# Machine-learning estimates for known or invented materials (not first-principles results)

We ran ML-r2SCAN+rVV10 on CdOsBr6 (space group C2/m) and found that its average electron effective mass is 6.2 m_0. When CsHSeO4 (space group P21/c) is calculated with ML-r2SCAN, the static dielectric constant ε0 is 5.67. We ran ML-r2SCAN on a Ca3Si4In4(210) slab (space group P42/mmc) and found that its work function Φ is 3.78 eV. When CaSc3S4 (space group Pmmm) is calculated with ML-r2SCAN, the estimated energy gap is 0.00 eV. When a Cs2Sr3Cl8(010) slab (space group C2/m) is calculated with ML-r2SCAN+rVV10, the surface energy per unit area is 0.25 J/m². We ran ML-r2SCAN, from the Fermi surface on YTa2Ru3 (space group P4/mmm) and found that its average plasma frequency is 3.50 eV. We ran ML-r2SCAN+rVV10 on Ho3Ag2Te6Se6 (space group R3) and found that its formation energy is -0.89 eV per atom. When YScSeS (space group R3m) is calculated with ML-r2SCAN, the bulk modulus K is 91 GPa. We ran ML-r2SCAN+rVV10 on glassy 83.3SiO2-12.5TiO2-4.2P2O5 (mol%) (remark: a learned potential made the glass) and found that its formation energy is -2.95 eV per atom. We ran ML-HSE06 on AlSb(CO3)2 (space group C2/c) and found that its estimated energy gap is 4.76 eV. When a film of nickel(001) on molybdenum disilicide-type molybdenum disilicide (110) is calculated with ML-r2SCAN+rVV10 (remark: this method failed a lab check), the work of interfacial separation per unit area is 4.70 J/m². When Sr2Ga2Al (space group C2/m) is calculated with ML-r2SCAN, the plasma energy is 2.63 eV.